Neural-network predictions for possibly hypothetical materials (not calculations):

With an ML model of a dielectric-dependent hybrid+SOC, we obtain for CaZr0.25Hf0.75O3/KNbO3 on Ba0.5Pb0.5TiO3(001) (remark: this method failed a lab check) an Ec(KNbO₃) - Ec(CaZr₀.₂₅Hf₀.₇₅O₃) of -3.21 eV.
With an ML model of a dielectric-dependent hybrid+SOC, we obtain for Sr0.5Ca0.5SnO3/BaZrO3 on SrZr0.75Sn0.25O3(001) (remark: this method failed a lab check) an Ec(BaZrO₃) - Ec(Sr₀.₅Ca₀.₅SnO₃) of 1.31 eV.
Calculations on BiInO3/SrTiO3 on SrTiO3(001) with an ML model of a dielectric-dependent hybrid+SOC (remark: this method failed a lab check) yield an Ec(SrTiO₃) - Ec(BiInO₃) of -0.72 eV.
Calculations on the β-Al₀.₂₅Ga₁.₇₅O₃/β-Al₀.₅In₀.₅GaO₃ heterojunction, (010) orientation, at the in-plane lattice constant of β-Al₀.₂₅Ga₁.₇₅O₃ with an ML model of a dielectric-dependent hybrid+SOC (remark: this method failed a lab check) yield an Ec(β-Al₀.₅In₀.₅GaO₃) - Ec(β-Al₀.₂₅Ga₁.₇₅O₃) of -0.40 eV.